Surrogate-model predictions.

When a BiInO₃/BiAl₀.₅Sc₀.₅O₃ heterostructure grown on NaTa₀.₂₅Sb₀.₇₅O₃(001) is calculated with an ML model of a dielectric-dependent hybrid + SOC (remark: this method failed a lab check), the conduction band discontinuity ΔEc (positive if higher in the second layer) is -0.37 eV.

We ran ML-r2SCAN and r2SCAN+rVV10 on trigonal Zn₂TeS (P3m1, trigonal) and found that its εs is 10.0.

When monoclinic ZrAl₇InLa₇O₂₄ (Cm, monoclinic) is calculated with ML-r2SCANh, the εs is 27.5.

When monoclinic Zn₃Be₃Hf₂Si₂O₁₄ (C2/c, monoclinic) is calculated with ML-r2SCAN meta-GGA, the conduction-band effective mass is 0.54 m_e.

We ran ML-r2SCAN+D3 on melt-quenched amorphous Se₆₈Si₃₂ (remark: a learned potential made the glass) and found that its formation energy per atom (ΔEf) is -0.38 eV/atom.

We ran ML-r2SCAN+rVV10 on Pt(001) on top of MgB₂(101̄1) (remark: this method failed a lab check) and found that its interfacial work of separation is 4.48 J/m².

When Rb2AlOHF5 (P2) is calculated with ML-r2SCAN+rVV10, the predicted electronic band gap is 5.55 eV.

When a neutral Vac_Cu center in monoclinic Cu₂Zn₂Ti₇O₁₈ (Cm, monoclinic) (Cu-rich growth conditions) is calculated with ML-r2SCAN meta-GGA, the defect formation enthalpy ΔHf is 2.64 eV.